Values estimated by a neural network for possibly hypothetical materials.

When trigonal intermetallic Ba3In2Ga4 [P3m1] is calculated with ML-r²SCAN, the ε″ (interband, 3 eV) is 14.3.
We ran ML-r2SCAN+rVV10 on tetragonal sodium protactinium fluoride (NaPaF6) [P42/m] and found that its splitting of the top two valence bands is 0.005 eV.
When CuBS2(101) grown on MgPdF6(11-20) is calculated with ML-r2SCAN+rVV10, the interface dipole is -2.72 eV.
When KO2 [Pnnm] is calculated with ML-r²SCAN, the maximum phonon gap is 715 cm-1.
When cubic intermetallic Sr2Ba6Au [Fm-3m] is calculated with ML-r²SCAN, the vm is 1.35 km s⁻¹.
When monoclinic iron arsenide (FeAs4) [C2/m] (at 300 K) is calculated with ML-r²SCAN, the c-axis phonon thermal conductivity kph is 25.0 W/mK.
We ran ML-r²SCAN on tetragonal intermetallic Ca18Al4GaFe [P-42m] and found that its Fermi-surface rms average of vF is 2.47 ×10⁵ m/s.
When orthorhombic intermetallic Ba2Hf5Sc5Ni8 [Fmmm] is calculated with ML-r²SCAN, the daylight transmittance of a 10 nm film is 28.5 %.
We ran ML-r²SCAN on orthorhombic intermetallic Ba3Zn3Sn2 [Cmcm] and found that its resistivity–mean free path product along the best axis is 34.0 ×10⁻¹⁶ Ω m².
When Co2IrPd2Pt [Cmm2] is calculated with ML-r²SCAN, the N(EF) is 0.79 per eV per atom.
We ran ML-r²SCAN on a (0001) slab of rhombohedral yttrium niobium aluminum nitride (YNb4AlN8) [R-3] and found that its mean tensile surface stress (τ11 + τ22)/2 is -0.82 N/m.
We ran ML-r2SCAN+U+rVV10 on monoclinic manganese niobium palladium sulfide (Mn4Nb3Pd2S18) [C2/m] and found that its magnetic energy difference ΔE = E_other − EFM (lowest-energy other order) is -2 meV per magnetic atom.